Estimates, from a fitted model

Columns: ML-estimated Hill shear modulus [gigapascals]; ML-estimated linear thermal expansion coefficient [10⁻⁶ K⁻¹]; ML-estimated modulus of compression [GPa]
V2AlC0.92In0.08 120 8.9 170
monoclinic AsCl5 (C2/m) 4.5 32.4 7.8
Cl2O5 7.2 45.6 10.7
Cs6Nd2Cu3Cl18 (cesium neodymium copper chloride) 9 27.9 19.7
Dy2SrFe2O7 (dysprosium strontium iron oxide) 75 10.0 164
MgCd2Hg2S5 (magnesium cadmium mercury sulfide) 17 3.5 56
intermetallic Mn0.4833Fe0.4833Ga0.2833Al0.05 62 15.7 119
tetragonal ZrGe0.8Si0.2O4 (I41/amd) 90 3.7 227